# Values estimated by a neural network for materials that may not exist (not simulated directly)

When NaDyW2O8 (sodium dysprosium tungstate) (#13) is calculated with ML-DFT-HSE06, the static k value is 12.3.

When Sr2TiSnO6 (#12) is calculated with ML-DFT-r2SCAN, the static k value is 33.0.

We ran ML-DFT-r2SCAN on Sn3Ge3As8P8 (#19) and found that its static k value is 12.7.

We ran ML-DFT-r2SCAN on PtO(SeO4) (#14) and found that its static k value is 8.7.

We ran ML-r2SCAN and r2SCAN+rVV10 on ZrI2 (zirconium diiodide) (#2) and found that its static k value is 10.0.

We ran ML-DFT-r2SCAN on Ba6ZrO8 (#225) and found that its static k value is 26.6.

When BeSc2Se4 (#62) is calculated with ML-r2SCAN and r2SCAN+rVV10, the static k value is 14.9.

We ran ML-r2SCAN+U and HSE06 on CaMoO4 (calcium molybdate) (#225) and found that its static k value is 7.2.

We ran ML-DFT-r2SCAN on Cd5Al2Si3O14 (C2/c) and found that its static k value is 10.6.

We ran ML-DFT-r2SCAN on Cr(NH2)F (Pna21) and found that its static k value is 7.3.

We ran ML-r2SCAN and HSE06 on Gd3BeAlS7 (#173) and found that its static k value is 15.3.

We ran ML-r2SCAN+U and HSE06 on K3U4O12 (R-3m) and found that its static k value is 19.9.